| formula | theory | remark | ideal work of separation (W_sep) [J/m²] |
|---|---|---|---|
| Ag(001) on rock salt-type BaO(110) | ML-r2SCAN+rVV10 | this method failed a lab check | 0.9 |
| Ti(0001) on Nb-terminated 211 MAX-type Nb₂AlC(0001) | ML-r2SCAN+rVV10 | this method failed a lab check | 4.8 |
| Co(0001) on Zr-terminated orthorhombic perovskite-type SrZrO₃(010) | ML-r2SCAN+rVV10 | this method failed a lab check | 1.5 |
| AgMg(110) on orthorhombic perovskite-type LaGaO₃(010) | ML-r2SCAN+rVV10 | this method failed a lab check | 2.3 |
| Co(0001) on WC-terminated ζ-Fe2N-type W₂C(110) | ML-r2SCAN+rVV10 | this method failed a lab check | 4.3 |
| RuAl(110) on Ta-terminated 211 MAX-type Ta₂AlC(0001) | ML-r2SCAN+rVV10 | this method failed a lab check | 5.4 |
| Cr(110) on Li2O(110) (antifluorite structure) | ML-r2SCAN+rVV10 | this method failed a lab check | 1.7 |
| Pd(001) on TaN-ended TaN(0001) (ε-TaN structure) | ML-r2SCAN+rVV10 | this method failed a lab check | 2.7 |